Estimated by a model fitted to DFT

[ML-estimated r²SCAN+rVV10] tetragonal Ir3Si (101) on top of trigonal Nd2O2S (0001) (remark: this method failed a lab check: work of separation): work of separation = 1.64 J/m²
[ML-estimated r²SCAN+rVV10] β-Ta2N (0001) on top of kagome CoSn (20-21): work of separation = 4.21 J/m²
[ML-estimated r²SCAN+rVV10] half-Heusler NbFeSb (110) on top of rhombohedral ZnTiO3 (10-14): work of separation = 1.52 J/m²
[ML-estimated r²SCAN+rVV10] hexagonal NbN (10-10) on top of orthorhombic PdGe (111): work of separation = 1.45 J/m²
[ML-estimated r²SCAN+rVV10] Ba(110) on SnO(001) (litharge structure) (remark: this method failed a lab check: a work of adhesion's change between two substrates): work of separation = 0.53 J/m²
[ML-estimated r²SCAN+rVV10] hexagonal Ta5N6 (0001) on top of tetragonal Ta2Si (112): work of separation = 4.1 J/m²
[ML-estimated r²SCAN+rVV10] monoclinic TaSe3 (001) on top of rhombohedral ZnSnF6 (01-12) (remark: this method failed a lab check: work of separation): work of separation = 0.23 J/m²
[ML-estimated r²SCAN+rVV10] Pm-3m ScRh3(100) on I4/mmm PbF4(001) (remark: this method failed a lab check: work of separation): work of separation = 6.38 J/m²
[ML-estimated r²SCAN+rVV10] fcc Th (111) on top of trigonal CaCd2Sb2 (01-11) (remark: this method failed a lab check: work of separation): work of separation = 1.54 J/m²
[ML-estimated r²SCAN+rVV10] cubic TiC (100) on top of cubic LaPt2 (111): work of separation = 2.33 J/m²
[ML-estimated r²SCAN+rVV10] MAX-phase Ti2AlN (0001) on top of CsCl-type TlCl (100) (remark: this method failed a lab check: work of separation): work of separation = 1 J/m²
[ML-estimated r²SCAN+rVV10] eulytite-type Bi4Ge3O12 (110) on top of wolframite InNbO4 (110): work of separation = 1.44 J/m²
[ML-estimated r²SCAN+rVV10] tetragonal Ti5Se4 (110) on top of cubic RuAl (100): work of separation = 3.11 J/m²
[ML-estimated r²SCAN+rVV10] cubic Ge (100) on top of cubic Ca3SnO (110): work of separation = 1.38 J/m²
[ML-estimated r²SCAN+rVV10] fcc Al (100) on top of L10 MnPt (101): work of separation = 3.45 J/m²
[ML-estimated r²SCAN+rVV10] Pm-3m RuAl(100) on Im-3m Na(100): work of separation = 1.78 J/m²